Crystal  Functional  Remark  Predicted Tauc band gap [eV]
a-Al23.2Si15.5O52.1N9.2  ML-r²SCAN with HSE06's shift  a learned potential made the glass; this method failed a lab check  5.62
amorphous gallium-selenium (72 at.% Ga and 28 at.% Se)  ML-r²SCAN with HSE06's shift  a learned potential made the glass; this method failed a lab check  0.94
amorphous Mo68Zr32 oxynitride with 38% N  ML-r²SCAN with HSE06's shift  a learned potential made the glass; this method failed a lab check  3.03
a-Si27.3Mg4.9Zr2.8O65  ML-r²SCAN with HSE06's shift  a learned potential made the glass; this method failed a lab check  5.95
amorphous indium-sulfur (8 at.% In and 92 at.% S)  ML-r²SCAN with HSE06's shift  a learned potential made the glass; this method failed a lab check  2.17
a-Hf15.2La11.1Al10.7O63  ML-r²SCAN with HSE06's shift  a learned potential made the glass; this method failed a lab check  5.65
amorphous B64Fe36 oxide  ML-r²SCAN with HSE06's shift  a learned potential made the glass; this method failed a lab check  4.41
amorphous Sb30As5Si65  ML-r²SCAN with HSE06's shift  a learned potential made the glass; this method failed a lab check  0.80
amorphous germanium-tellurium-sulfur (23 at.% Ge, 66 at.% Te and 11 at.% S)  ML-r²SCAN with HSE06's shift  a learned potential made the glass; this method failed a lab check  0.66
amorphous La68Ti21Si11 oxide  ML-r²SCAN with HSE06's shift  a learned potential made the glass; this method failed a lab check  4.75
a-Al21.5Ta13.2O65.3  ML-r²SCAN with HSE06's shift  a learned potential made the glass; this method failed a lab check  4.95
amorphous antimony-selenium (47 at.% Sb and 53 at.% Se)  ML-r²SCAN with HSE06's shift  a learned potential made the glass; this method failed a lab check  1.02
a-Ga18.3Al10.7Si9.2O61.8  ML-r²SCAN with HSE06's shift  a learned potential made the glass; this method failed a lab check  4.29
amorphous Fe71Si25B4 oxide  ML-r²SCAN with HSE06's shift  a learned potential made the glass; this method failed a lab check  4.14
amorphous Si40In21Te39  ML-r²SCAN with HSE06's shift  a learned potential made the glass; this method failed a lab check  0.64
amorphous Al62B38 oxide  ML-r²SCAN with HSE06's shift  a learned potential made the glass; this method failed a lab check  6.40
amorphous Al19As20Se61  ML-r²SCAN with HSE06's shift  a learned potential made the glass; this method failed a lab check  1.81
amorphous Ge19As19Te44Se18  ML-r²SCAN with HSE06's shift  a learned potential made the glass; this method failed a lab check  0.83
amorphous Li57Ni43 oxynitride with 47% N  ML-r²SCAN with HSE06's shift  a learned potential made the glass; this method failed a lab check  2.97
a-Si25.7Zr5.3Nb2O67  ML-r²SCAN with HSE06's shift  a learned potential made the glass; this method failed a lab check  5.33
amorphous Al62Si25Mo13 oxide  ML-r²SCAN with HSE06's shift  a learned potential made the glass; this method failed a lab check  4.22
a-Ta18.6Zr8.8Sr7.7O51.3N13.6  ML-r²SCAN with HSE06's shift  a learned potential made the glass; this method failed a lab check  3.78
a-Al17.8Y9.9Hf5.7Ti4.6O62  ML-r²SCAN with HSE06's shift  a learned potential made the glass; this method failed a lab check  4.50
amorphous Ta52Sc27Fe21 oxide  ML-r²SCAN with HSE06's shift  a learned potential made the glass; this method failed a lab check  4.48